These notes report only estimates from a machine-learned model of what the named methods would give, not calculations or measurements. Some random noise has been added.

Using ML-estimated hybrid DFT (HSE06), we find that the binding energy of the added interstitial for the Mn_i defect held at the vacancy-dopant cluster Ge4V in diamond cubic Si (Fd-3m) (remark: all defects neutral) is about 3.3 eV.
We report the ML-estimated DFT (r2SCAN) interface segregation energy (lowest-energy interface site minus semiconductor bulk site) for interstitial Nb located at the SiGe (001)/zirconium carbide boundary (remark: an idealized interface) as about -1.42 eV.
For one W atom in an interstitial position at the junction of tungsten and germanium (111) (remark: an idealized interface), we find the ML-estimated DFT (r2SCAN) interface segregation energy (referenced to the dopant inside the semiconductor, negative if the best interface site attracts it) to be -3.85 eV.
Using ML-estimated hybrid DFT (HSE06), we find that the complex binding energy for neutral defects (energy released on pairing) for the (Fe_Si–Nbᵢ) defect complex in diamond cubic elemental silicon is 2.4 eV.
For reference, the ML-estimated hybrid DFT (HSE06) binding energy of the complex for neutral defects (energy cost of separating the pair) for a vacancy–W defect pair (V(O)–W(In)) in IGZO (P2/m, #10, ordered alloy) is -0.3 eV.
For the Si-Li pair (Si_{O}–Li_{i}) in corundum (Al2O3), the pair binding energy (energy released on pairing) for neutral defects expected from ML-estimated hybrid DFT (HSE06) is 3.2 eV.
At the ML-estimated DFT (r2SCAN) level, the relaxed work of separation (cost per unit area of detaching the film, with the impurity on the more favourable face) for the aluminum (111)/titanium disilicide (010) (C49 structure) interface with 10.4 N atoms per square nanometre (remark: not checked against measurements) is 0.8 J/m².
For a layer of barium (110) on a substrate of titanium carbide (110) (rock salt structure) with S at 5.7 atoms per nm² sandwiched between them (remark: this method has passed no lab check, and failed one on pairs that react), we find the ML-estimated r2SCAN+rVV10 relaxed interfacial work of separation to be about 1.24 J/m².
The table lists the ML-estimated r2SCAN+rVV10 relaxed separation work (lower of the values for leaving the impurity on the film or on the substrate) for B-terminated titanium diboride (0001) (aluminium diboride structure) coated with gold (111), with 10.8 atoms of S per square nanometre at the boundary (remark: this method has passed no lab check, and failed one on pairs that react) as 0.7 J/m².
Going by ML-estimated hybrid DFT (HSE06), the binding energy (positive if they attract) (between neutral defects) for the Ru_i–Sr_Ti pair in anatase titanium dioxide should be 4.3 eV.
Question: For a layer of titanium nitride (001) on a substrate of Zr-terminated strontium zirconate (010) (orthorhombic perovskite structure) with 11.1 B atoms per square nanometre sandwiched between them (remark: this method failed a lab check: a work of adhesion's change between two substrates), what is the relaxed interfacial work of separation in ML-estimated r2SCAN+rVV10? Answer: about 1.9 J/m².
Our ML-estimated hybrid DFT (HSE06) estimate of the binding energy of the complex (neutral defects, energy released on pairing) for the complex formed by sodium incorporated on the silicon sublattice and niobium incorporated on the germanium sublattice (Na_Si–Nb_Ge) in zinc-blende Si0.5Ge0.5 (chemically ordered alloy) is 2.91 eV.
ML-estimated DFT (r2SCAN) predicts the minimum segregation energy (interface minus semiconductor interior, at the most favourable site) for the F_i defect at the junction of amorphous Lu0.8Nb0.2O1.7 and germanium (001) (remark: an idealized interface; a learned potential made the glass) to be about -1.47 eV.
The ML-estimated DFT (r2SCAN) functional places the energy of segregation (dopant at the optimal interface site minus dopant in the semiconductor) for the amorphous Nb0.9Ti0.1O2.45/SiGe (001) interface with an extra C atom between lattice sites (remark: an idealized interface; a learned potential made the glass) at -2.3 eV.
Entry for the gold (111)-on-ruthenium dioxide (100) (rutile structure) interface carrying a sheet density of 1.0e15 Cl atoms per cm² (remark: not checked against measurements): ML-estimated DFT (r2SCAN) relaxed separation work (lower of the values for leaving the impurity on the film or on the substrate) = 0.6 J/m².
With exchange and correlation described by ML-estimated hybrid DFT (HSE06), the binding energy (positive if they attract) (between neutral defects) for gold replacing nitrogen adjacent to bismuth replacing nitrogen in disilicon dinitride oxide (#36) is 1.23 eV.
